# ML estimates (not first-principles results)

Within ML-DFT-r2SCAN, PdP in No. 71 is found to have an estimated E_gap of 0.00 eV.
the a-HfSiO4/crystalline Mn interface was studied in ML-DFT-r2SCAN (remark: a learned potential made the glass; this method failed a lab check), where its EWF equals 4.45 eV.
Pt15GaGe8 in No. 119 was studied in ML-DFT-r2SCAN, where its estimated E_gap equals 0.00 eV.
Within ML-DFT-r2SCAN, SrCu2CoSe4 in Ama2 (remark: without LO-TO splitting) is found to have a highest phonon wavenumber at q = 0 (without LO–TO splitting) of 266 1/cm.
monolayer BiOI on IrO2(110) was studied in ML-r2SCAN+rVV10, where its unrelaxed separation energy per unit area equals 0.72 J/m^2.
Mn2AlSi in No. 149 was studied in ML-DFT-r2SCAN, where its estimated E_gap equals 0.00 eV.
the Sb2Te(0001)/SrCuAs(0001) interface, coincidence cell 2 was studied in ML-r2SCAN+rVV10 with HSE06 band edges (remark: this method failed a lab check), where its Schottky barrier height for electrons equals 0.80 eV.
The (221) surface of Co2OsB2 in Pnnm was studied in ML-DFT-r2SCAN, where its N adsorption energy (r2SCAN) equals -0.88 eV.
The (101) surface of Ca2NiTeO6 in No. 14 was studied in ML-DFT-r2SCAN, where its surface energy σ equals 1.33 J/m^2.
Within ML-r2SCAN+rVV10, the (10-10) surface of Ca3V2Fe12As14 in No. 164 is found to have a surface energy σ of 1.07 J/m^2.
Within ML-r2SCAN with HSE06's shift, amorphous Ge15Se61Hf24 (remark: a learned potential made the glass; this method failed a lab check) is found to have an estimated Eg (Tauc) of 1.96 eV.
Within ML-HSE06 on a learned potential's paths, yttrium vacancy hopping in Y2Se3 in No. 12 (ion charge: 2, path: the easiest) is found to have an activation energy for migration of 1.29 eV.
The (001) surface of Ba3Mn2O7 in I4/mmm was studied in ML-RPBE, where its RPBE ΔE_ads(*H) equals -0.61 eV.
HgAu2Br12 in C2/c was studied in ML-DFT-r2SCAN, where its bulk modulus K equals 9.6 GPa.
The (11-20) surface of Ge4Te3S in No. 160 (from the bulk band edges) was studied in ML-r2SCAN+rVV10, where its valence band maximum below the vacuum level equals 4.53 eV.
Ac3BiAs4O16 in No. 4 was studied in ML-DFT-r2SCAN, where its electron effective mass equals 2.06 m_0.